These calculated values have been blurred a little, so none is exact

approximate HSE06 predicts that Si_{Hf}–Si_{Hf} in orthorhombic HfO₂ (Pca2₁) has a binding energy (positive if they attract) (Si_Hf(-1) + Si_Hf(-1) → Si_Hf–Si_Hf(-2)) of 1.8 eV.

approximate HSE06 predicts that Al on Si's site next to Be on Si's site in 4H-SiC (P63mc) has a binding energy (positive if they attract) (Al_Si(-1) + Be_Si(0) → Al_Si–Be_Si(-1)) of 0.38 eV.